Within ML-DFT (r2SCAN), amorphous Al58Sr29Si13 oxide (remark: a learned potential made the glass) is found to have a ΔEf of -3.2 eV/atom.

amorphous Si46Mg42Sc12 oxide was studied in ML-DFT (r2SCAN) (remark: a learned potential made the glass), where its ΔEf equals -3.0 eV/atom.

Within ML-r2SCAN+D3, amorphous Ga19S74Te7 (remark: a learned potential made the glass) is found to have a ΔEf of -0.2 eV/atom.

non-crystalline Mg0.58Al0.36Ta0.06O1.27 was studied in ML-DFT (r2SCAN) (remark: a learned potential made the glass), where its ΔEf equals -2.9 eV/atom.

non-crystalline Ge0.24As0.26Se0.5 was studied in ML-r2SCAN+D3 (remark: a learned potential made the glass), where its ΔEf equals -0.1 eV/atom.

non-crystalline Ge0.22Si0.78 was studied in ML-r2SCAN+D3 (remark: a learned potential made the glass), where its ΔEf equals -0.5 eV/atom.

non-crystalline magnesium silicon oxynitride (Si/(Mg+Si) = 0.34, N/(N+O) = 0.06) was studied in ML-DFT (r2SCAN) (remark: a learned potential made the glass), where its ΔEf equals -2.8 eV/atom.

Within ML-DFT (r2SCAN), amorphous Si61Ta35Y4 oxynitride with 6% N (remark: a learned potential made the glass) is found to have a ΔEf of -2.8 eV/atom.

amorphous Ge20Sb37Te29S14 was studied in ML-r2SCAN+D3 (remark: a learned potential made the glass), where its ΔEf equals 0.0 eV/atom.

non-crystalline Sr0.49Si0.28Sc0.23O1.395 was studied in ML-DFT (r2SCAN) (remark: a learned potential made the glass), where its ΔEf equals -3.3 eV/atom.

non-crystalline Ge–Si–Se (30 at.% Ge, 20 at.% Si and 50 at.% Se) was studied in ML-r2SCAN+D3 (remark: a learned potential made the glass), where its ΔEf equals -0.2 eV/atom.

non-crystalline silicon lanthanum aluminum oxynitride (La/(Si+La+Al) = 0.16, Al/(Si+La+Al) = 0.04, N/(N+O) = 0.19) was studied in ML-DFT (r2SCAN) (remark: a learned potential made the glass), where its ΔEf equals -2.6 eV/atom.

Within ML-r2SCAN+D3, amorphous Sb24Te52Si24 (remark: a learned potential made the glass) is found to have a ΔEf of 0.0 eV/atom.

non-crystalline As0.94Te0.06 was studied in ML-r2SCAN+D3 (remark: a learned potential made the glass), where its ΔEf equals 0.1 eV/atom.

Within ML-r2SCAN+D3, non-crystalline Si0.22Se0.07S0.71 (remark: a learned potential made the glass) is found to have a ΔEf of -0.4 eV/atom.

non-crystalline silicon lanthanum strontium magnesium oxynitride (La/(Si+La+Sr+Mg) = 0.4, Sr/(Si+La+Sr+Mg) = 0.1, Mg/(Si+La+Sr+Mg) = 0.04, N/(N+O) = 0.15) was studied in ML-DFT (r2SCAN) (remark: a learned potential made the glass), where its ΔEf equals -3.0 eV/atom.